Machine-learning estimates, not calculations

ML-estimated r²SCAN+rVV10 predicts that I4/mcm Ta2Si(112) on P212121 GeF2(101) (remark: this method failed a lab check: work of separation) has an ideal work of separation of 2.46 J/m2.
ML-estimated r²SCAN+rVV10 predicts that Pbcn BiVO4(010) on Pnna GeAsSe(001) has an ideal work of separation of 0.35 J/m2.
ML-estimated r²SCAN+rVV10 predicts that Pt$_{2}$Si(112) grown on LaOBr(001) (remark: this method failed a lab check: work of separation) has an ideal work of separation of 0.35 J/m2.
ML-estimated r²SCAN+rVV10 gives MgPd(100) grown on cubic CdSe(100) (remark: this method failed a lab check: work of separation) an ideal work of separation of 1.75 J/m2.
ML-estimated r²SCAN+rVV10 gives AlN(10$\bar{1}$0) grown on MgCO$_{3}$(10$\bar{1}$4) an ideal work of separation of 1.16 J/m2.
ML-estimated r²SCAN+rVV10 predicts that cubic ZrO$_{2}$(110) grown on SiSe$_{2}$(110) has an ideal work of separation of 0.3 J/m2.
ML-estimated r²SCAN+rVV10 gives InGaO$_{3}$(11$\bar{2}$0) grown on BaO$_{2}$(001) an ideal work of separation of 0.67 J/m2.
ML-estimated r²SCAN+rVV10 gives P63mc MoN(10-10) on P63/mmc Os(0001) an ideal work of separation of 4.22 J/m2.
ML-estimated r²SCAN+rVV10 gives Fm-3m Cu(111) on Fm-3m Ar(111) (remark: this method failed a lab check: work of separation) an ideal work of separation of 0.22 J/m2.
ML-estimated r²SCAN+rVV10 gives V(100) grown on Be(10$\bar{1}$1) an ideal work of separation of 3.53 J/m2.
ML-estimated r²SCAN+rVV10 gives TiSi$_{2}$(010) (Cmcm) grown on Ca$_{3}$VN$_{3}$(100) (remark: this method failed a lab check: work of separation) an ideal work of separation of 1.7 J/m2.
ML-estimated r²SCAN+rVV10 gives Cmcm ZrSi2(010) on Pmn21 WTe2(001) an ideal work of separation of 1.33 J/m2.